| compound | space group | system | method | remark | result |
|---|---|---|---|---|---|
| Li2MgGeSe4 | #7 | - | ML-r2SCAN meta-GGA | - | hole effective mass mh* 1.3 mₑ |
| AlMo2NiB3 | I41md | - | ML-r2SCAN meta-GGA | - | modulus of elasticity in shear 171 GPa |
| TiB2 in contact with c-BN(001) | - | - | ML-r²SCAN with HSE06 band edges | this method failed a lab check | φBn 2.6 eV |
| W(100)/ML Bi2Te3 | - | - | ML-r²SCAN+rVV10 | - | unrelaxed separation energy per unit area 4.1 J/m^2 |
| YAg in contact with AlN(0001) | - | - | ML-r2SCAN meta-GGA | - | interface energy 1.2 J/m^2 |
| Ag2InAlO4 | #164 | Mg dopant on an Al site (Mg(Al)) | ML-r²SCAN with HSE06 band edges | further charges may be stable | trap level Et − Ev (-/0) 0.3 eV |
| crystalline Zr3TaN4 on an a-Al2O3 substrate, with 7 O/nm² at the interface | - | - | ML-r2SCAN meta-GGA | a learned potential made the glass; this method failed a lab check | effective work function of the metal on the dielectric 4.7 eV |
| Zn3Co2Si4O14 | #15 | - | ML-r²SCAN+U | - | hole effective mass mh* 8 mₑ |
| Ac2Te5 | #87 | - | ML-r²SCAN and r²SCAN+rVV10 | - | electronic contribution to the dielectric constant 12 |
| BaMgF4 | #36 | O dopant on a F site (O(F)), at the allowed chemical potentials that minimize its formation energy | ML-r²SCAN with HSE06 band edges | further charges may be stable | formation energy with the Fermi level at midgap 1.4 eV |
| cubic GaSb(110) on top of tetragonal CuAlS2(101), lattice match 2 | - | - | ML-r²SCAN+rVV10 with HSE06 band edges | - | barrier height for holes going from the film to the substrate 1.3 eV |
| RbLiZrTe3 | P21/m | - | ML-r²SCAN+rVV10 | - | modulus of elasticity in shear 14 GPa |